According to ML-r2SCAN+rVV10, monoclinic SrAs2F12 (space group C2) has an elastic constant (C13) of 12 GPa.
According to ML-r2SCAN, Y2Ta2O7F2 (space group C2/m) has an elastic constant (C13) of 111 GPa.
At the ML-r2SCAN level, Y2Pd3Ge2 (space group C2/m) shows an elastic constant (C13) of 83 GPa.
According to ML-r2SCAN, hexagonal Gd-Cd-Ga compound GdCdGa (space group P-62m) has an elastic constant (C13) of 50 GPa.
At the ML-r2SCAN+rVV10 level, Nb3Te2 (space group I4/mmm) shows an elastic constant (C13) of 19 GPa.
According to ML-r2SCAN+rVV10, Mn5Te10As (space group P-3m1) has an elastic constant (C13) of 24 GPa.
At the ML-r2SCAN level, LaTbScGe2Ru (space group I41md) shows an elastic constant (C13) of 59 GPa.
At the ML-r2SCAN+U level, tetragonal radium yttrium palladium oxide (Ra5Y8Pd4O21) (space group I4/m) shows an elastic constant (C13) of 73 GPa.